# Approximate values from a learned model for materials that may not exist

## N3Ni4In4 (space group I-43m)
ML-DFT-r2SCAN results
enthalpy of formation: -0.04 eV atom⁻¹

## TlBaTeBr (space group R-3m)
ML-r²SCAN+rVV10 results
hole mass: 1.45 m0

## Zn2InO4(100) surface (space group C2)
ML-DFT-r2SCAN results
E_surf: 0.90 J/m2

## scandium pyrogermanate (Sc2Ge2O7) (space group C2/m), (20-1)-oriented surface
ML-DFT-r2SCAN results
E_surf: 1.09 J/m2

## amorphous Si0.57Sc0.3Al0.13O1.28N0.34
an ML model of a learned potential results
density: 2.91 g/cm³

## ZrAuZn11 (space group C2/m)
ML-DFT-r2SCAN results
rigidity modulus: 60 GPa

## amorphous Si10Sb5Te56Se29 (at.%)
ML-r²SCAN+D3 results
remark: a learned potential made the glass
predicted band gap Eg excluding band-tail states: 1.12 eV

## magnesium sulphide (MgS) (space group Fm-3m), S vacancy diffusion, ion charge: -2, path: the easiest
ML-r²SCAN on a learned potential's paths results
barrier height for migration: 1.80 eV

## Gd9Al2Co3Sn4 (space group P3m1)
ML-DFT-r2SCAN results
plasma frequency ωp: 1.60 eV

## NiAl(110) on PbO(001) (litharge structure)
ML-r²SCAN+rVV10 with HSE06 band edges results
n-type Schottky barrier: 0.83 eV

## Zn16CuPt4Au (space group Immm)
ML-DFT-r2SCAN results
plasma frequency ωp: 6.18 eV

## BaCu5Si2 (space group Immm)
ML-DFT-HSE06 results
predicted band gap: 0.00 eV

## Cs2MgGe4(010) surface (space group Pccn)
ML-DFT-r2SCAN results
ionization potential: 2.66 eV

## Mg2Cd3TeS4 (space group P21), (001) surface, from the bulk band edges
ML-DFT-HSE06 results
ionization potential: 6.44 eV

## YScAg6 (space group C2/m), (100) surface
ML-DFT-r2SCAN results
E_surf: 1.09 J/m2

## largely disordered SrZr on amorphous HfO2
ML-DFT-r2SCAN results
remark: a learned potential made the glass
work of separation with slabs frozen at the interface geometry: 3.33 J/m2

## diarsenic trioxide (As2O3) (space group Fd-3m)
ML-DFT-r2SCAN results
electronic part of the relative permittivity at the r²SCAN level: 3.14

## B2Sn3Te3(10-11) surface (space group R-3)
an ML model of the study of adsorption in HSE06+D4 (starting from r²SCAN's structures) results
E_ads of CO (HSE06+D4): -0.69 eV

## strontium sulfate (SrSO4) (space group Pnma), (101)-oriented surface
ML-DFT-r2SCAN results
ionization potential: 6.06 eV

## rhombohedral RbHoSe2 (10-14) covered by rhombohedral LaCuO2 (01-12)
ML-r²SCAN+rVV10 with HSE06 band edges results
remark: 4f levels left out
VBO (film relative to the substrate): -1.10 eV

## Cs3Rb4KF8 (space group R-3m)
ML-DFT-PBEsol results
enthalpy of formation: -2.66 eV atom⁻¹

## cadmium in nickel at 850 K
ML-DFT-r2SCAN results
Gibbs free energy of grain boundary segregation: -0.72 eV

## KBa2Hf2CrS8 (space group P4/mmm)
ML-optB86b-vdW results
predicted band gap: 0.09 eV

## NbB (111)–V (110) interface
ML-r²SCAN+rVV10 results
remark: this method failed a lab check
interfacial work of separation: 5.07 J/m2